Estimates from a network trained on simulations for possibly hypothetical materials

When the (113) surface of MgNiRh2C in P4/mmm is calculated with ML-DFT-r2SCAN, the vacuum work function is 4.54 eV.
We ran ML-DFT-r2SCAN on the SrInAl (201) surface in C2/m and found that its specific surface energy is 0.69 J m-2.
We ran ML-DFT-r2SCAN on the Mn<sub>2</sub>Pd<sub>7</sub>Si<sub>3</sub> (10-10) surface in P-3m1 and found that its specific surface energy is 1.46 J m-2.
When the ordered Rb<sub>1.5</sub>K<sub>0.5</sub>ZnPb (10-3) surface in Pm (from the bulk band edges) is calculated with ML-DFT-HSE06, the E<sub>vac</sub> − E<sub>VBM</sub> is 2.48 eV.
When Y6CN2Te3 in C2/m is calculated with ML-DFT-r2SCAN, the bulk modulus K is 93 GPa.
When Y4Ru3Ga in P4/mmm is calculated with ML-DFT-r2SCAN, the electron-phonon resistivity at 300 K is 13.7 μΩ·cm.
We ran ML-RPBE on the (10-1) surface of Hf15Al3Zn11Tc in P2/m and found that its energy of adsorption of COOH (GGA-RPBE) is -2.02 eV.
We ran ML-r²SCAN+rVV10 on one titanium and one tantalum atom with their lattice sites swapped in Ta<sub>10</sub>Ti<sub>2</sub>C<sub>3</sub>S<sub>16</sub> in Immm (charge: 0) and found that its ΔE for site exchange of a nearby atom pair is -0.04 eV.
We ran ML-r²SCAN+U on CaTiMn(AsO4)2(OH)·H2O in P1 and found that its electron effective mass is 6.7 mₑ.
When ordered Ga<sub>0.2</sub>In<sub>0.8</sub>As in P2<sub>1</sub> is calculated with ML-DFT-HSE06, the predicted electronic band gap is 0.63 eV.
We ran ML-r²SCAN+U on BiFeCrO<sub>4</sub> in Imma (remark: without LO-TO splitting) and found that its top zone-centre optical mode is 631 cm-1.
We ran ML-r²SCAN+rVV10 on amorphous Sn69Ba18Al13 oxide (remark: a learned potential made the glass) and found that its modulus of elasticity in tension is 99 GPa.
We ran ML-DFT-r2SCAN on the ordered Sc<sub>2</sub>Se<sub>0.5</sub>S<sub>2.5</sub> (010) surface in Cm and found that its E<sub>vac</sub> − E<sub>VBM</sub> is 5.90 eV.
When Co<sub>2</sub>RhPt<sub>3</sub> in Cmmm is calculated with ML-DFT-r2SCAN, the E<sub>form</sub> is -0.10 eV/atom.
We ran ML-r²SCAN+rVV10 on amorphous Si15S44Se41 (remark: a learned potential made the glass) and found that its modulus of elasticity in tension is 10.6 GPa.
When amorphous Sr<sub>0.61</sub>Sn<sub>0.28</sub>Si<sub>0.11</sub>O<sub>1.39</sub> is calculated with ML-r²SCAN with HSE06's shift (remark: a learned potential made the glass; this method failed a lab check), the predicted optical band gap E<sub>g</sub> from the Tauc plot is 3.72 eV.